Values estimated by a neural network for real and hypothetical materials

With ML-r2SCAN, we obtain for a Ru3Zr/Al2O3 gate stack (remark: a learned potential made the glass; this method failed a lab check) an effective work function of 4.17 eV.
Calculations on largely disordered Al3Pt on amorphous Al2O3 with 4.5 O/nm² between them with ML-r2SCAN (remark: a learned potential made the glass; this method failed a lab check) yield an effective work function of 3.55 eV.
Calculations on an AlNb/ZrO2 gate stack with ML-r2SCAN (remark: a learned potential made the glass; this method failed a lab check) yield an effective work function of 3.75 eV.
Calculations on a W3Zr/ZrO2 gate stack, interfacial oxygen 7 nm⁻² with ML-r2SCAN (remark: a learned potential made the glass; this method failed a lab check) yield an effective work function of 3.94 eV.
Calculations on MoTl on amorphous Al2O3 with ML-r2SCAN (remark: a learned potential made the glass; this method failed a lab check) yield an effective work function of 3.96 eV.
Calculations on La3Sb on amorphous HfO2 with ML-r2SCAN (remark: a learned potential made the glass; this method failed a lab check) yield an effective work function of 3.26 eV.
Calculations on a Pd3Si/HfO2 gate stack with ML-r2SCAN (remark: a learned potential made the glass; this method failed a lab check) yield an effective work function of 4.46 eV.
With ML-r2SCAN, we obtain for Ba3Ti on amorphous HfO2 with 7 O/nm² between them (remark: a learned potential made the glass; this method failed a lab check) an effective work function of 3.30 eV.